Machine-learning estimates for known or invented materials.

a-Mg0.54Y0.39Sc0.07O1.23; ML-r2SCAN meta-GGA (remark: a learned potential made the glass); estimated gap with tail states 3.73 eV
Cs2CuFeSe2S2 (Fdd2); ML-HSE06 hybrid DFT; estimated band gap 0.75 eV
Ta3B4 contact to GaSb(110); ML-r2SCAN meta-GGA; interface energy 1.58 J/m²
Pd2Ga2O7 (Fd-3m); ML-HSE06 hybrid DFT; electronic permittivity 6.92
Nb5B6(010) (No. 65); ML-r2SCAN meta-GGA; adsorption energy of CO by r2SCAN -3.22 eV
Mg2HgS3 (No. 36), at 300 kelvin; ML-r2SCAN+rVV10; isotopically pure lattice thermal conductivity 2.14 W/(m K)
a-In0.36Ge0.34W0.3O2.12; ML-r2SCAN+rVV10 (remark: a learned potential made the glass); formation energy -1.93 eV/atom
Ra4TiO6 (No. 167), Vac_Ra migration, ion charge: 2, path: the easiest; ML-r2SCAN on a learned potential's paths; migration barrier 1.25 eV
CsAgZrS3 (Cmcm), (311) surface, from the bulk band edges; ML-r2SCAN+rVV10; ionization potential 4.73 eV
Ni4Si (I4/m), (121) surface; ML-BEEF-vdW, on RPBE's structures; adsorption energy of Cl by BEEF-vdW -1.04 eV
a-Hf0.75Al0.17Zr0.08O1.92; ML-r2SCAN meta-GGA (remark: a learned potential made the glass); static dielectric constant 18.0
Cu(111) on ZrO2(101) (tetragonal zirconia structure); ML-r2SCAN+rVV10 with HSE06 band edges; electron barrier 1.67 eV
TiN(100)/1L α-In2Se3 (octahedral In down) contact; ML-r2SCAN+rVV10; unrelaxed work of separation 1.04 J/m²
MoIr deposited on amorphous SiO2; ML-r2SCAN meta-GGA (remark: a learned potential made the glass; this method failed a lab check); effective work function 4.36 eV
yttrium trialuminide(110) (No. 221); ML-r2SCAN meta-GGA; work function 3.86 eV
OsZr on amorphous ZrO2; ML-r2SCAN meta-GGA (remark: a learned potential made the glass; this method failed a lab check); effective work function 3.75 eV